Estimated by a model fitted to DFT

TiN(100) with a WP2(111) overlayer was studied in ML-predicted r2SCAN+rVV10, where its W_sep equals 1.81 J/m2.
Within ML-predicted r2SCAN+rVV10, Pt2Ge3(100) with a DyH2(110) overlayer is found to have a W_sep of 2.12 J/m2.